ML-r²SCAN predicts that amorphous Si53Ta38Mg9 oxide (remark: a learned potential made the glass) has a formation energy of -2.93 eV/atom.
an ML model of an optimally tuned hybrid with spin-orbit coupling predicts that Cs₆Br₅Cl [C2/m] has a predicted band gap of 7.54 eV.
ML-r²SCAN gives the (001) surface of YHf2ZrN4 [P21/m] a work function of 1.87 eV.
ML-r2SCAN, without spin-orbit coupling, over all directions predicts that Al₂Cr₃O₁₂ (aluminum chromate) [Pbcn] has a mean electron mass of 7.4 electron masses.
ML-r2SCAN+rVV10 with HSE06 band edges predicts that the Fe(110)/BeO(101̄0) (wurtzite type) interface has an electron barrier of 5.09 eV.
ML-RPBE gives a (112) slab of NiAsOsRh [I4/mmm] an adsorption energy of N by RPBE of -0.35 eV.
ML-HSE06 predicts that Yb₂ZnCu₃As₅ [I4₁/amd] has a predicted band gap of 0.00 eV.
ML-HSE06 gives SrIn₂O₄ (strontium indate) [Cmmm] a predicted band gap of 2.87 eV.
ML-r2SCAN+rVV10, from the Fermi surface predicts that MgZnGa₄Ge₄ [P6mm] has a mean plasma frequency of 1.98 eV.
ML-r²SCAN gives La₃Pt₇Ga₄ [C2/m] a resistivity at 300 K of 72 μΩ cm.
ML-r²SCAN gives Mg₃Ni₄Ga₂ [C2/m] a bulk modulus of 103 GPa.
ML-r2SCAN+rVV10 with HSE06 band edges predicts that the Ti₃AlN(110) [Pm3̄m]/MgV₂O₆(001) [C2/m] contact (remark: this method failed a lab check) has an electron barrier of 0.53 eV.
ML-r2SCAN+U gives ZnAl2SnO6 [R3] (at 300 K) an isotopically pure lattice thermal conductivity of 9.6 W/(m K).
ML-r²SCAN gives AlTlV₂AgF₁₁ [P2₁/c] a static permittivity of 9.8.
ML-r²SCAN gives a V₃Si contact on AlGaAs₂(110) an interface energy of 1.10 J/m².
ML-r2SCAN+rVV10 gives PbEuBr4 [R-3m] an energy of formation of -1.63 eV per atom.